{"formula": "SnNb2O6", "sg": "R3, #146", "xc": "ML-r²SCAN", "bulk modulus [GPa]": 48.4}
{"formula": "BaCu3In2", "sg": "Cmcm, #63", "xc": "ML-r²SCAN+rVV10", "bulk modulus [GPa]": 64}
{"formula": "Ni(BrS4)2·6H2O", "sg": "P-3, #147", "xc": "ML-r²SCAN+rVV10", "bulk modulus [GPa]": 17.1}
{"formula": "Sr4MgPtSi2", "sg": "I4/mcm, #140", "xc": "ML-r²SCAN", "bulk modulus [GPa]": 40.8}
{"formula": "Au2AgGaO4", "sg": "P-3m1, #164", "xc": "ML-r²SCAN", "bulk modulus [GPa]": 155}
{"formula": "LuI3", "sg": "R-3c", "xc": "ML-r²SCAN", "bulk modulus [GPa]": 11.3}
{"formula": "La2Gd6Zn7IrO21", "sg": "Amm2", "xc": "ML-r²SCAN", "bulk modulus [GPa]": 152}
{"formula": "Ti2MnGe2", "sg": "P4/mbm, #127", "xc": "ML-r²SCAN", "bulk modulus [GPa]": 119}